Estimates, from a fitted model

For each compound: ML-estimated enthalpy of formation [eV/at.]; ML-estimated total thermal conductivity [W/m·K]; ML-estimated maximum zone-centre phonon frequency [cm⁻¹]
LiMn3Zn3BF16 is -2.88 1.68 810
Hf3.58Zr0.42N2.48 is -1.59 18.6 550
OsLu₃K₂Br₁₅ is -1.65 0.67 240
Sc₂CdO₄ is -3.20 7.2 640
K3PrI6 is -1.68 0.54 150
OsGe₂ is -0.10 6.1 300
GeSb3 is -0.01 12.8 200
MnScB₄ is -0.71 33.5 910
PdTl is -0.29 41.7 140
ZnCu₃ is -0.09 216 240
Sr₅CrO₈ (P2₁/c) is -2.87 1.86 740
Ge₂P₂Se₅ is -0.25 1.72 400
Mg₃Tm₅ is -0.10 13.6 200
Be3Se2O9 is -1.74 6.6 1100
GaLiH₄ is -0.14 3.40 1900
Br₃Nb is -1.12 1.55 310
PtAs is -0.43 19.8 220
TiH₂S (I4̄) is -0.74 6.2 1600
La2Fe3F15 is -3.29 2.22 630
HoO is -3.12 25.2 340
ZrSb is -0.90 10.4 230
PtCa₆P₆O₁₇ is -2.90 2.43 1100
Co₁₂O is -0.12 40.3 350
Y2O2C2 is -2.33 7.3 1700
Co₃Ga (Pm3̄m) is -0.16 29.5 270
CoBi is 0.10 15.9 240
Ba3Y2H3Cl9 is -2.33 1.39 770
MoSrS₄ is -1.12 2.11 500
Mn₂Lu is -0.15 5.6 260
NH₄GaAs₂O₈ is -1.30 1.84 2400
ZnAsH₃O₅ (P1̄) is -1.38 2.01 2700
MnKBr₃ is -1.57 0.82 210